InAl₃RbCs₃Se₈ (P-1, #2) (at 300 K) was studied in ML-r2SCAN+rVV10, where its frequency ω at which the normalized cumulative κL reaches 90% equals 142 cm-1.